Surrogate-model predictions

Q: What does ML-predicted HSE06 give for a single Sc atom replacing Hf as a nearest neighbour of Na at a site normally held by Hf in monoclinic HfO2 in P21/c (remark: shallow levels aren't counted)?
A: The transition level above valence band (0/-1) is 0.88 eV.